PdSe2 monolayer supported on PtTe by ML-r²SCAN+rVV10 with HSE06 band edges (remark: this method failed a lab check) -> E_c − E_F at the interface 1.10 eV
2L-NaInCl4O12 by ML-r²SCAN+rVV10 (remark: this method failed a lab check) -> work of separation W_sep 0.327 J/m^2
Na2F (P-3m1), (10-10) surface by ML-r2SCAN meta-GGA -> work function Φ 2.61 eV
Sr16ZrSn7O32 (001) surface (C2/m) by ML-r2SCAN meta-GGA -> E_surf 0.89 J/m^2
Cs2(NO3)(N3) (R3m) by ML-G0W0 with spin-orbit coupling -> predicted band-gap energy 5.88 eV
GaTiTaO5 (P21/c) by ML-r2SCAN meta-GGA -> predicted band-gap energy 1.54 eV
CdCa2(SiN2)3 (F222) by ML-r2SCAN meta-GGA -> predicted band-gap energy 3.11 eV
Ce3In4Ge2Te11 (P3m1), neutral Ce vacancy, Ce-rich by ML-r2SCAN meta-GGA -> formation enthalpy 4.92 eV
CaMg2Bi2 (P3m1) by ML-r2SCAN meta-GGA -> high-frequency dielectric constant 11.3
GaSe monolayer supported on Co (10-10) by ML-r²SCAN+rVV10 with HSE06 band edges (remark: this method failed a lab check) -> E_c − E_F at the interface 0.76 eV
Mg2CdS3 (10-12) surface (P-3m1) by ML-r²SCAN+rVV10 -> E_vac − E_VBM 5.61 eV
Zr3Ta2Nb5Al3In (12-32) surface (R-3m) by ML-r2SCAN meta-GGA -> E_surf 2.09 J/m^2
Cu2NiSi (I-4m2) by ML-r2SCAN meta-GGA -> ω_p 7.03 eV
Sn (110)/BaWO4 (001) by ML-r²SCAN+rVV10 (remark: this method failed a lab check) -> W_sep 0.36 J/m^2
Cu(111) on LaOBr(001) (matlockite structure) by ML-r²SCAN+rVV10 (remark: this method failed a lab check) -> W_sep 0.39 J/m^2
K2LiVO4 (P-1) by ML-r2SCAN meta-GGA -> high-frequency dielectric constant 2.73
In0.25Al0.75P/Al0.25Ga0.75As0.625Sb0.375 on GaAs(001) by ML-HSE06 with spin–orbit coupling (remark: this method failed a lab check) -> valence band step from Al0.25Ga0.75As0.625Sb0.375 to In0.25Al0.75P -1.28 eV
Mg3MoO6 (R3) by ML-HSE06 with spin-orbit coupling where it matters, over all directions -> m_e* 2.60 m₀
CsTi3InSn4 (P6/mmm) by ML-r²SCAN+rVV10 -> predicted band-gap energy 0.00 eV
Co6Ir2Ga7Al2 (0001) surface (P-3m1) by ML-r2SCAN meta-GGA -> E_surf 1.57 J/m^2
junction between Zn0.6875Cd0.3125Se and Zn0.5625Mg0.4375S0.8125Se0.1875 (substrate: Zn0.75Cd0.25Se(001)) by ML-HSE06 with spin–orbit coupling (remark: this method failed a lab check) -> conduction band step from Zn0.6875Cd0.3125Se to Zn0.5625Mg0.4375S0.8125Se0.1875 0.61 eV
PdS2 monolayer supported on NbSe2 by ML-r²SCAN+rVV10 with HSE06 band edges (remark: this method failed a lab check) -> E_c − E_F at the interface 1.49 eV
I41/a BaWO4(001) on Fm-3m BaTe(100) by ML-r²SCAN+rVV10 (remark: this method failed a lab check) -> W_sep 0.51 J/m^2
Mo4RhB4 (Amm2) by ML-r2SCAN meta-GGA -> mean linear CTE at 300 K 5.9 ppm/°C
Lu3C2 (R-3m), (0001) surface by ML-r²SCAN+rVV10 -> E_surf 0.88 J/m^2
Li2MgSiS4 (Pmn21) by ML-r²SCAN+rVV10 -> ΔE_f -1.34 eV atom⁻¹
Pd (001) bonded to Mg-terminated KMgF3 (001) by ML-r²SCAN+rVV10 with HSE06 band edges -> E_c − E_F at the interface 5.11 eV
a-TiO2-HfO2-ZrO2 (molar ratio 51:30:19) by ML-r²SCAN+rVV10 (remark: a learned potential made the glass) -> formation energy E_f -3.51 eV atom⁻¹
SnO2 (110)/CaSc2O4 (100) by ML-r²SCAN+rVV10 (remark: this method failed a lab check) -> W_sep 1.18 J/m^2
β-Al0.75In0.25GaO3/β-Al1.25In0.25Ga0.5O3 on β-Al1.25Ga0.75O3(010) by an ML model of a dielectric-dependent hybrid with spin–orbit coupling (remark: this method failed a lab check) -> valence band step from β-Al1.25In0.25Ga0.5O3 to β-Al0.75In0.25GaO3 0.20 eV
Ba2PtIn2As3 (10-13) surface (P-6m2) by ML-r2SCAN meta-GGA -> E_surf 0.68 J/m^2
Na2BiScS4 (P2/m), Sb-for-S substitution (Sb_S) by ML-DD-RSH-CAM (remark: further charges may be stable) -> trap level E_t − E_v (0/−) 1.08 eV